A fitted model's guesses for known or invented materials (not simulated directly):

ML-r2SCAN meta-GGA predicts that Ba3Al2Si4 [C2/m] has an absorption of a small sphere in water (400 to 700 nm) of 11.1 μm²/μm³.
ML-r2SCAN meta-GGA gives NiPdMnAl [Imma] an absorption of a small sphere in water (400 to 700 nm) of 20.4 μm²/μm³.
ML-r2SCAN meta-GGA predicts that tetragonal AuNiRu2 [P4/mmm] has an absorption of a small sphere in water (400 to 700 nm) of 9.6 μm²/μm³.
ML-r²SCAN+rVV10 predicts that tetragonal Bi6Ga2MgSn10 [I-4m2] has an absorption of a small sphere in water (400 to 700 nm) of 9.2 μm²/μm³.
ML-r2SCAN meta-GGA gives monoclinic Hf3Hg2NiRh3 [C2] an absorption of a small sphere in water (400 to 700 nm) of 12.0 μm²/μm³.
ML-r2SCAN meta-GGA gives orthorhombic As3Ru4 [Pnma] an absorption of a small sphere in water (400 to 700 nm) of 11.1 μm²/μm³.
ML-r2SCAN meta-GGA predicts that hexagonal AuPbY [P63/mmc] has an absorption of a small sphere in water (400 to 700 nm) of 16.3 μm²/μm³.
ML-r2SCAN meta-GGA gives cubic BInIr3 [Pm-3m] an absorption of a small sphere in water (400 to 700 nm) of 10.4 μm²/μm³.
ML-r2SCAN meta-GGA predicts that orthorhombic Ca4GaZn3 [Pmm2] has an absorption of a small sphere in water (400 to 700 nm) of 39.5 μm²/μm³.
ML-r²SCAN+rVV10 predicts that orthorhombic Ag13Ca12Y6Zn21 [Pmm2] has an absorption of a small sphere in water (400 to 700 nm) of 30.0 μm²/μm³.
ML-r2SCAN meta-GGA predicts that hexagonal CuMg3PdPtY3 [P-6] has an absorption of a small sphere in water (400 to 700 nm) of 23.9 μm²/μm³.
ML-r2SCAN meta-GGA predicts that orthorhombic Ca2In5Ni2Sn2 [Imma] has an absorption of a small sphere in water (400 to 700 nm) of 14.1 μm²/μm³.